Q: What does ML-r2SCAN+U give for monoclinic V5GeO12 (P2/m, #10)?
A: The modulus of elasticity is 323 GPa.

Task: estimate the ML-r2SCAN shifted to the HSE06 gap result for cubic Sr3B2O5Cl2 (I213, #199).
Answer: threshold energy for direct absorption of 1 per micrometer 7.0 eV

Q: What does ML-r²SCAN give for tetragonal gold palladium arsenide (AuPd5As) (P4/mmm, #123)?
A: The elastic stiffness C66 is 71 GPa.

Q: What does ML-r2SCAN+rVV10 with HSE06 band edges give for an Y3Ge5(011)/BaMg2As2(0001) Schottky contact (remark: this method failed a lab check)?
A: The p-type Schottky barrier height is 0.9 eV.

Task: estimate the ML-r2SCAN+rVV10 result for orthorhombic GdSbBr (Cmmm, #65).
Answer: wavelength at the reflectance minimum 496 nm

Task: estimate the ML-r²SCAN result for tetragonal CaGe3Ru8O20 (P-4, #81).
Answer: Debye velocity 3.9 km s⁻¹

Q: What does ML-r²SCAN give for orthorhombic manganese arsenide (MnAs3) (Pnma, #62)?
A: The elastic stiffness C11 is 113 GPa.

Q: What does ML-r²SCAN give for rhombohedral Sr6YIr(BO3)6 (R-3, #148)?
A: The mean polar LO phonon energy is 51 meV.

Task: estimate the ML-r2SCAN+rVV10 result for the ThNi2(0001)/AgInO2(11-20) interface.
Answer: minimum interfacial distance 1.9 Å

Q: What does ML-r²SCAN give for tetragonal MgCu8 intermetallic (I4/mmm, #139)?
A: The shear-wave speed c_s is 2.4 km s⁻¹.

Task: estimate the ML-HSE06 result for CsTmTe2 (P63/mmc).
Answer: electronic contribution to the polarizability 22 Å³ per formula unit

Q: What does ML-r2SCAN and r2SCAN+rVV10 give for hexagonal Y3AgSiS7 (P63, #173)?
A: The highest longitudinal-optic (LO) polar mode frequency is 574 cm-1.